A fitted model's guesses for materials that may not exist (not calculations)

ML-r2SCAN meta-GGA run on Cs8Y8TiSi7S32 [C2/c] finished: bulk over shear modulus = 1.85
ML-r2SCAN meta-GGA run on Ru6NbO12 [R-3] finished: bulk over shear modulus = 2.89
ML-r2SCAN meta-GGA run on Li2In12GaSe16S [P-6m2] finished: bulk over shear modulus = 2.31
ML-r2SCAN meta-GGA run on HfSnPdRu3Pt4 [I-4m2] finished: bulk over shear modulus = 2.32
ML-r2SCAN meta-GGA run on Nb2Rh2Cu [R-3m] finished: bulk over shear modulus = 4.50
ML-r2SCAN meta-GGA run on Y2Te4P2Pb [R-3m] finished: bulk over shear modulus = 1.86
ML-r2SCAN meta-GGA run on La3Co4Al4 [I-43m] finished: bulk over shear modulus = 1.93
ML-r2SCAN meta-GGA run on TiNb3GePN2 [P-6m2] finished: bulk over shear modulus = 2.07